Estimates for ideal, clean interfaces

BeTe(110)/InSe(0001) (P-6m2) interface / ML-r2SCAN+rVV10 / work of separation: 0.17 J/m^2
interface between Rh(001) and CoSi2(111) / ML-r2SCAN+rVV10 (remark: this method has passed no lab check, and failed one on pairs that react) / work of separation: 4.86 J/m^2
interface between Ti(0001) and Mg-terminated MgB2(0001) / ML-r2SCAN+rVV10 (remark: this method has passed no lab check, and failed one on pairs that react) / work of separation: 2.72 J/m^2
Y(0001) on Ca-ended CaSnO3(010) (orthorhombic perovskite structure) / ML-r2SCAN+rVV10 (remark: this method failed a lab check: a work of adhesion's change between two substrates) / work of separation: 1.76 J/m^2
CsN3(110)/Ag2BaGeS4(110) interface / ML-r2SCAN+rVV10 / work of separation: 0.57 J/m^2
Y2C(10-14)/SrO(100) interface / ML-r2SCAN+rVV10 (remark: this method failed a lab check: work of separation) / work of separation: 1.67 J/m^2
interface between Al3Sc(111) and Ta2B(101) / ML-r2SCAN+rVV10 (remark: this method has passed no lab check, and failed one on pairs that react) / work of separation: 3.73 J/m^2
YPt3(110)/Co2MnSn(100) interface / ML-r2SCAN+rVV10 / work of separation: 4.47 J/m^2